Estimates, from a fitted model

For each compound: ML-estimated average atomic volume [Å³/atom]; ML-estimated total thermal conductivity [W/mK]; ML-estimated polycrystalline shear modulus [GPa]; ML-estimated bulk modulus [GPa]
PdK<sub>2</sub>Se<sub>2</sub>O<sub>8</sub> | 16.62 2.00 13 24.5
Sr<sub>2</sub>SiSb<sub>4</sub>S<sub>10</sub> | 24.6 0.63 17 31.3
Ti5V4O20 | 12.80 3.87 48 92
Pr<sub>3</sub>Rb<sub>3</sub>Sb<sub>4</sub>S<sub>16</sub> | 26.9 0.77 14 24.9
Li4Sr2N5O10 | 12.26 1.79 17 36.7
B3F2H2O5Rb | 11.71 1.69 17 22.9
PtPdSb<sub>2</sub> | 20.1 26.5 33 117
BeCaH<sub>4</sub>O<sub>4</sub> | 8.80 4.67 28 43.0